Estimates, from a fitted model

Columns: ML-estimated bulk modulus [GPa]; ML-estimated volume per atom [Å³]; ML-estimated Debye temperature θ_D [kelvins]
Al₂Gd₂BaO₇ 155 12.27 510
Zn₃Pd₂Se₃Pt₂S₄ 73 19.45 240
phosphorus monoxide 12.5 16.57 300
Ti₁.₀₆Ta₀.₉₄C 204 13.26 400
Cu₄Lu₃Ge₄ 110 16.83 330
HoFe4B12 (Im-3) 218 8.45 780
Sr₀.₃₁Ca₀.₇Ti₁.₀₁Fe₀.₀₁Si₀.₉₈O₅ 128 11.75 590
Be₂Pd₀.₆₉Au₀.₃₁ 155 10.44 440
HfSrAs₂O₈ 62 14.53 360
W₀.₀₂Mo₁.₉₈C 310 12.26 560
Bi₂Ni₃Mg₃Dy₆O₁₈ 149 12.23 400
Ba0.9215Ca0.0485Ti0.52Si1.5O5 99 13.80 490
Al₉Fe₂Ce 107 16.29 460
Sr0.75Ni2.25WNbO8.5 157 11.30 460
yttrium oxide bromide 42.9 20.2 260
HgLu₂Ge₂Se₄S₄ 46.0 24.1 210
Co₃CaNa₁₈S₁₃ 35.0 22.2 310
Ba₃SnF₈ 50 18.27 260
Pt3C 238 13.25 230
Na1.86In0.96Sn0.14O4 69 13.24 370
ScIr3 248 15.01 320
B₀.₉Co₀.₁ 224 7.14 1100
SbNO 27.8 17.89 230
MnCr2Se4 71 21.0 250
NbMnB (Im3̄m) 239 11.45 610
GdS₃Yb 79 22.3 260
Be₀.₀₁Cd₀.₉₉Se 53 27.9 180
OsK₂ 11.7 42.7 120
S5Si3 17.7 23.8 250
Cr(NbO4)2 69 14.36 400
CoBrO 32.1 17.68 220
Co₃C₂ 248 8.77 530